C2/m Y2Si2O7(110) on Fm-3m MgS(100) by ML-r2SCAN+rVV10 with HSE06 band edges → valence offset (film less substrate) -2.32 eV